Estimated by a model fitted to DFT

Compound & Theory & Remark & Result \\
\hline
CaCu5-type ThIr₅(101̄0) on orthorhombic Pd₃Te₂(010) & ML-r2SCAN+rVV10 & - & work of separation per unit area 2.8 J m-2 \\
Cmcm HfSi2(001) on R-3m Bi2Te2Se(0001) & ML-r2SCAN+rVV10 & this method failed a lab check: work of separation & work of separation per unit area 0.6 J m-2 \\
P63/mmc Re(0001) on R-3m LaSb5O12(10-14) & ML-r2SCAN+rVV10 & this method failed a lab check: work of separation & work of separation per unit area 2.5 J m-2 \\
orthorhombic PdSe₂(001) on triclinic Nb₂Se₉(010) & ML-r2SCAN+rVV10 & - & work of separation per unit area 0.3 J m-2 \\
body-centered cubic Li(110) on hexagonal NiSb(0001) & ML-r2SCAN+rVV10 & - & work of separation per unit area 2.3 J m-2 \\
TiAl3-type NbGa₃(112) on monoclinic Bi₂O₃(010) & ML-r2SCAN+rVV10 & this method failed a lab check: work of separation & work of separation per unit area 0.8 J m-2 \\
P4132 Mo3Al2C(110) on Fm-3m KI(110) & ML-r2SCAN+rVV10 & this method failed a lab check: work of separation & work of separation per unit area 0.7 J m-2 \\
rhombohedral KPrO₂(0001) on trigonal SrMg₂Sb₂(0001) & ML-r2SCAN+rVV10 & - & work of separation per unit area 0.4 J m-2 \\
Fm-3m K2Se(111) on I4/mmm Ca4P2O(001) & ML-r2SCAN+rVV10 & - & work of separation per unit area 0.5 J m-2 \\
NaCl-type TbAs(100) on cubic AlP(110) & ML-r2SCAN+rVV10 & this method failed a lab check: work of separation & work of separation per unit area 0.7 J m-2 \\
P63/mmc V2AlC(0001) on P2/c ScTaO4(010) & ML-r2SCAN+rVV10 & this method failed a lab check: work of separation & work of separation per unit area 2 J m-2 \\
P6/mmm AlB2(10-12) on P4/mmm TaRu(101) & ML-r2SCAN+rVV10 & - & work of separation per unit area 4 J m-2 \\
P6/mmm LaZn5(10-10) on P6222 NbGe2(10-10) & ML-r2SCAN+rVV10 & - & work of separation per unit area 2.8 J m-2 \\
cubic NaCl(110) on monoclinic Gd₃BiO₃(001) & ML-r2SCAN+rVV10 & - & work of separation per unit area 0.6 J m-2 \\
CuZn(110) deposited on Mo₂N(100) & ML-r2SCAN+rVV10 & this method has passed no lab check, and failed one on pairs that react & interface separation energy 2.8 J m-2 \\
hexagonal Ti(0001) on α-GaGeTe(0001) & ML-r2SCAN+rVV10 & this method failed a lab check: work of separation & work of separation per unit area 1.7 J m-2 \\
P4/mmm FePt(001) on Fm-3m CaO(100) & ML-r2SCAN+rVV10 & this method failed a lab check: work of separation & work of separation per unit area 0.9 J m-2 \\
hexagonal PdTe(101̄0) on cubic NaCl(100) & ML-r2SCAN+rVV10 & this method failed a lab check: work of separation & work of separation per unit area 0.2 J m-2 \\
cubic CoSi₂(111) on cubic ScPt(110) & ML-r2SCAN+rVV10 & - & work of separation per unit area 3.1 J m-2 \\
cubic YPt₃(100) on Cu3Au-type HfIr₃(100) & ML-r2SCAN+rVV10 & - & work of separation per unit area 6.5 J m-2 \\
Fm-3m AcH2(110) on Im-3 IrAs3(110) & ML-r2SCAN+rVV10 & this method failed a lab check: work of separation & work of separation per unit area 2.3 J m-2 \\
TiN(001) deposited on VSi₂(112̄1) & ML-r2SCAN+rVV10 & this method has passed no lab check, and failed one on pairs that react & interface separation energy 1.9 J m-2 \\
I41/amd Zr9S2(001) on P63/mmc Tc(0001) & ML-r2SCAN+rVV10 & - & work of separation per unit area 4.2 J m-2 \\
face-centered cubic Pt(100) on trigonal SrMg₂Sb₂(0001) & ML-r2SCAN+rVV10 & this method failed a lab check: work of separation & work of separation per unit area 2.9 J m-2 \\